Output of a DFT surrogate for real and hypothetical materials (not first-principles results)

ML-r2SCAN+rVV10 gives P63/mmc WS2(0001) on P21 Te2O5(100) (remark: this method failed a lab check) a work of separation of 0.3 J/m^2.

ML-r2SCAN+rVV10 predicts that F-43m NiMnSb(110) on F-43m InP(110) (remark: this method failed a lab check) has a work of separation of 1.9 J/m^2.

ML-r2SCAN+rVV10 predicts that the argon(111)/InGaP₂(100) [zincblende (110)] interface (remark: this method failed a lab check) has a work of separation of 0.1 J/m^2.

ML-r2SCAN+rVV10 predicts that the AgLaOS(001)/monoclinic zirconia(110) interface (remark: this method failed a lab check) has a work of separation of 1.2 J/m^2.

ML-r2SCAN+rVV10 gives Im-3m Nb(110) on Fm-3m Rb2PtCl6(111) (remark: this method failed a lab check) a work of separation of 1.7 J/m^2.

ML-r2SCAN+rVV10 gives the cubic zinc sulfide (110)/cobalt aluminate (110) interface (remark: this method failed a lab check) a work of separation of 1.1 J/m^2.

ML-r2SCAN+rVV10 predicts that the Nb₄AlC₃(0001)/1T'-MoTe₂(001) interface (remark: this method failed a lab check) has a work of separation of 1.9 J/m^2.

ML-r2SCAN+rVV10 predicts that the barium fluoride (110)/antimony selenide (100) interface (remark: this method failed a lab check) has a work of separation of 0.2 J/m^2.

ML-r2SCAN+rVV10 gives the platinum(111)/sodium lutetium sulfide (10-14) interface (remark: this method failed a lab check) a work of separation of 1.6 J/m^2.

ML-r2SCAN+rVV10 gives Pbam Ca2SnO4(010) on C2/c Nb2O5(100) (remark: this method failed a lab check) a work of separation of 1.7 J/m^2.

ML-r2SCAN+rVV10 gives the zinc(10-10)/yttrium dititanate (100) interface (remark: this method failed a lab check) a work of separation of 0.8 J/m^2.

ML-r2SCAN+rVV10 predicts that Cmcm Gd3NbO7(100) on Pa-3 PdSb2(100) (remark: this method failed a lab check) has a work of separation of 1.0 J/m^2.

ML-r2SCAN+rVV10 predicts that P6/mmm MgB2(10-10) on R-3m Bi2Se3(0001) (remark: this method failed a lab check) has a work of separation of 1.1 J/m^2.

ML-r2SCAN+rVV10 gives the hafnium disulfide (0001)/tin(IV) fluoride (001) interface (remark: this method failed a lab check) a work of separation of 0.2 J/m^2.

ML-r2SCAN+rVV10 predicts that the aluminum(110)/potassium chloride (100) interface (remark: this method failed a lab check) has a work of separation of 0.3 J/m^2.

ML-r2SCAN+rVV10 gives the AgYTe₂(001)/gallium arsenide (110) interface (remark: this method failed a lab check) a work of separation of 0.5 J/m^2.

ML-r2SCAN+rVV10 gives the dirhodium phosphide (100)/sodium fluoride (100) interface (remark: this method failed a lab check) a work of separation of 0.6 J/m^2.

ML-r2SCAN+rVV10 gives the iridium oxide (101)/CdZnTe₂(100) [zincblende (110)] interface (remark: this method failed a lab check) a work of separation of 1.0 J/m^2.

ML-r2SCAN+rVV10 predicts that the SrNbO₃(010)/hexagonal zinc sulfide (10-10) [4H polytype] interface (remark: this method failed a lab check) has a work of separation of 1.1 J/m^2.

ML-r2SCAN+rVV10 predicts that I4/mmm CaO2(001) on R-3m Al4C3(0001) (remark: this method failed a lab check) has a work of separation of 1.0 J/m^2.

ML-r2SCAN+rVV10 gives P63/mmc CuAlO2(10-10) on Pm-3m BaSnO3(110) (remark: this method failed a lab check) a work of separation of 1.2 J/m^2.

ML-r2SCAN+rVV10 predicts that the PtCoO₂(0001)/gadolinium oxide (110) interface (remark: this method failed a lab check) has a work of separation of 2.4 J/m^2.

ML-r2SCAN+rVV10 gives the chrome carbide (001)/rubidium bromide (100) interface (remark: this method failed a lab check) a work of separation of 0.5 J/m^2.

ML-r2SCAN+rVV10 predicts that the copper niobium selenide (100)/zirconium nitride (100) interface (remark: this method failed a lab check) has a work of separation of 1.3 J/m^2.

ML-r2SCAN+rVV10 predicts that the SrCaSi(100)/silver gallium sulfide (101) interface (remark: this method failed a lab check) has a work of separation of 1.6 J/m^2.

ML-r2SCAN+rVV10 predicts that the Mo₅Ge₃(110)/hafnium monosilicide (110) interface (remark: this method failed a lab check) has a work of separation of 3.5 J/m^2.

ML-r2SCAN+rVV10 gives Cmcm Pd3S(001) on P63/mmc MoTe2(0001) (remark: this method failed a lab check) a work of separation of 1.1 J/m^2.

ML-r2SCAN+rVV10 predicts that P4/mmm CoPt(001) on Pm-3m TmIn3(111) (remark: this method failed a lab check) has a work of separation of 3.4 J/m^2.

ML-r2SCAN+rVV10 gives the titanium nitride (100)/Sr₄As₂O(001) interface (remark: this method failed a lab check) a work of separation of 0.7 J/m^2.

ML-r2SCAN+rVV10 gives Pnma Sr2Si(001) on F-43m SiGe(110) (remark: this method failed a lab check) a work of separation of 1.7 J/m^2.

ML-r2SCAN+rVV10 predicts that the hafnium disulfide (0001)/cubic zinc sulfide (110) interface (remark: this method failed a lab check) has a work of separation of 0.2 J/m^2.

ML-r2SCAN+rVV10 predicts that the copper diselenide (010)/c-BN(110) interface (remark: this method failed a lab check) has a work of separation of 0.4 J/m^2.